Surrogate-model predictions

wurtzite ZnO, Br on O's site next to Cu on Zn's site by estimated HSE06 → neutral complex dissociation energy 0.74 eV